1. orthorhombic MgO6Pt3 (space group Cmmm): ML-r2SCAN, quasi-harmonic to first order mean linear thermal expansion coefficient at room temperature from r2SCAN 5.8 ppm/K
2. Fm-3m Ca(111) on R-3c InF3(01-12): ML-r2SCAN+rVV10 (remark: this method failed a lab check) work of interfacial separation 4.34 J/m^2
3. crystalline Hf3VC4 on top of amorphous Al2O3, interfacial oxygen 4.5 nm⁻²: ML-r²SCAN (remark: a learned potential made the glass) unrelaxed Wad 2.88 J/m^2
4. glassy hafnium aluminum oxynitride (Hf0.83Al0.17O1.465N0.3): ML-r2SCAN+rVV10 (remark: a learned potential made the glass) mass density 8.93 g/cm3